Learned estimates of DFT results (not first-principles results)

We ran ML-r²SCAN+rVV10 with HSE06 band edges on bcc tantalum(111)/cubic cadmium fluoride (111), lattice match 2 (remark: this method failed a lab check) and found that its electron injection barrier is 0.20 eV.

When hexagonal niobium diselenide (0001)/hexagonal aluminum nitride (112̄0) is calculated with ML-r²SCAN+rVV10 with HSE06 band edges (remark: this method failed a lab check), the electron injection barrier is 4.21 eV.

We ran ML-r²SCAN+rVV10 with HSE06 band edges on oP₁₀-CrB₄(101)/monoclinic yttrium oxyorthogermanate (201̄) (remark: this method failed a lab check) and found that its electron injection barrier is 1.83 eV.

When cubic titanium nitride (100)/rhombohedral gallium fluoride (011̄2) is calculated with ML-r²SCAN+rVV10 with HSE06 band edges (remark: this method failed a lab check), the electron injection barrier is 0.85 eV.

When fcc palladium(110)/orthorhombic GeAsSe(001) is calculated with ML-r²SCAN+rVV10 with HSE06 band edges (remark: this method failed a lab check), the electron injection barrier is 1.14 eV.

When AlB2-type ThNi₂(101̄0)/rhombohedral KNdS₂(101̄4) is calculated with ML-r²SCAN+rVV10 with HSE06 band edges (remark: this method failed a lab check; 4f levels left out), the electron injection barrier is 0.73 eV.

We ran ML-r²SCAN+rVV10 with HSE06 band edges on CsCl-type TbZn(110)/zinc-blende beryllium telluride (110) (remark: this method failed a lab check; 4f levels left out) and found that its electron injection barrier is 1.04 eV.

We ran ML-r²SCAN+rVV10 with HSE06 band edges on Im-3m Nb(100) on Cmc21 K2Se3(010) (remark: this method failed a lab check) and found that its electron injection barrier is 0.34 eV.

We ran ML-r²SCAN+rVV10 with HSE06 band edges on B2 YAg(100)/rhombohedral KNdS₂(101̄4) (remark: this method failed a lab check; 4f levels left out) and found that its electron injection barrier is 0.24 eV.

We ran ML-r²SCAN+rVV10 with HSE06 band edges on CsCl-type NdCd(100)/cubic germanium(111), lattice match 3 (remark: this method failed a lab check; 4f levels left out) and found that its electron injection barrier is 0.47 eV.

When hexagonal Yb₃Si₅(101̄0)/orthorhombic thallium iodide (010) is calculated with ML-r²SCAN+rVV10 with HSE06 band edges (remark: this method failed a lab check), the electron injection barrier is 0.44 eV.

We ran ML-r²SCAN+rVV10 with HSE06 band edges on hexagonal strontium(101̄1)/L-Mg₂NF(001), lattice match 3 (remark: this method failed a lab check) and found that its electron injection barrier is 0.86 eV.

When tetragonal trinickel phosphide (110)/orthorhombic barium disilicate (100) is calculated with ML-r²SCAN+rVV10 with HSE06 band edges (remark: this method failed a lab check), the electron injection barrier is 3.20 eV.

We ran ML-r²SCAN+rVV10 with HSE06 band edges on fcc aluminum(110)/trigonal tellurium(101̄0), lattice match 2 (remark: this method failed a lab check) and found that its electron injection barrier is 0.30 eV.

When orthorhombic FeAl₃Si₂(110)/hexagonal molybdenum disulfide (0001) is calculated with ML-r²SCAN+rVV10 with HSE06 band edges (remark: this method failed a lab check), the electron injection barrier is 0.53 eV.

We ran ML-r²SCAN+rVV10 with HSE06 band edges on fcc copper(100)/orthorhombic BaSiN₂(010) (remark: this method failed a lab check) and found that its electron injection barrier is 3.75 eV.